Machine-learning estimates, not calculations

N substituting for O immediately neighbouring one K atom in an interstitial position in alpha-quartz GeO2 [P3121] was studied in ML-HSE06, where its binding energy at E_F = the host's own trapped hole's level equals -1.79 eV.

Within estimated HSE06, Be on Zn's site next to Hf on In's site in InGaZnO4 [P2/m] (an ordered alloy) is found to have a stabilization energy of the pair in Be_Zn(+1) + Hf_In(+1) → Be_Zn–Hf_In(+2) of -0.16 eV.